ML-DD-RSH-CAM predicts that Ba on Sc's site in CaSc2O4 in Cmcm (remark: further charges may be stable) has a (0/+) defect level above the top of the valence band of 1.15 eV.
ML-hybrid DFT (HSE06) predicts that amorphous Ga–Sb–Te (26 at.% Ga, 24 at.% Sb and 50 at.% Te) (remark: a learned potential made the glass) has a predicted E_g excluding tail states of 1.48 eV.
ML-hybrid DFT (HSE06) predicts that O on P's site in CuSi2P3 in Cc (remark: further charges may be stable) has a (0/+) defect level above the top of the valence band of 0.86 eV.
ML-r2SCAN+rVV10 gives amorphous Co–W–N (76 at.% Co, 11 at.% W and 13 at.% N, mass density 2.398 g cm⁻³) (remark: a learned potential made the glass) a Young modulus of 202 GPa.
ML-DFT (r2SCAN) predicts that Ta₂CrB₆ (101̄0) in No. 191 has a work function Φ of 4.46 eV.
ML-r2SCAN+rVV10 gives RbTlHgSe3 in C2 an isotope-pure κ_ph at T = 300 K, averaged over directions (BTE, r2SCAN) of 0.38 W m⁻¹ K⁻¹.
ML-DFT (r2SCAN) predicts that the a-SiO₂/a-HfO₂ interface with Ra–Ce oxide interlayer (cation ratio 75:25) (remark: a learned potential made the glass; this method failed a lab check; the HfO2 is largely crystalline) has a ΔV_th of -0.909 V.
ML-DFT (r2SCAN) gives Nd₄Te₇ in No. 111 (remark: 4f levels left out) a predicted bandgap energy of 0.00 eV.
ML-DFT (r2SCAN) predicts that Sc2Pd3Mg2 in R-3m has an E_f of -0.73 eV per atom.
ML-r2SCAN with hybrid band edges predicts that amorphous Pr0.6Si0.4O1.7 on GaN (remark: a learned potential made the glass; this method failed a lab check; 4f levels left out) has an electron injection barrier of 2.43 eV.
ML-r2SCAN+rVV10 with HSE06 band edges predicts that Fm-3m LiF(100) on Ibam SiSe2(110) has an E_v(LiF) - E_v(SiSe₂) of -3.26 eV.
ML-hybrid DFT (HSE06) gives Y₃Ti₂Si₂Ru₄ in No. 36 a predicted bandgap energy of 0.00 eV.
ML-DFT (r2SCAN) predicts that Yb₃O₂(TeO₄) in No. 36 has a predicted bandgap energy of 0.00 eV.
ML-DFT (r2SCAN) gives Hf2ZrCu4Si4 in Immm a compression modulus of 160 GPa.
ML-r2SCAN+rVV10 predicts that Na₃Sn₂ClF₆ in No. 15 has an effective mass of holes of 2.31 m_e.
an ML model of a dielectric-dependent hybrid + SOC gives the interface of β-Ga₁.₇₅In₀.₂₅O₃ with β-Ga₀.₇₅Al₁.₂₅O₃ on β-Al₀.₇₅Ga₁.₂₅O₃(001) (remark: this method failed a lab check) an E_v(β-In₀.₂₅Ga₁.₇₅O₃) - E_v(β-Al₁.₂₅Ga₀.₇₅O₃) of 0.27 eV.